Estimates, from a fitted model

Columns: ML-estimated band gap [eV]; ML-estimated volume per atom [Å³/atom]; ML-estimated heat conductivity [W/(m K)]; ML-estimated melting temperature [K]; ML-estimated volume modulus [GPa]
LaGa0.9Al0.1O3 is 4.6, 11.89, 4.3, 1905, 170
Al4Cd4HgS3Se8 is 2.5, 25.2, 1.0, 1280, 41.0
Ge7In3K3Se20 is 2.2, 28.0, 0.68, 914, 22.5
BBa6NO10 is 3.2, 17.31, 1.2, 1556, 65
Eu4MgPbSe10Sr is 1.1, 26.5, 0.78, 1431, 54
Hg3Ho2O6 is 3.0, 15.51, 2.4, 1425, 89
AsLuOZn is 1.8, 16.74, 2.8, 1858, 96
La2O5SrZn is 4.7, 14.60, 1.9, 1993, 117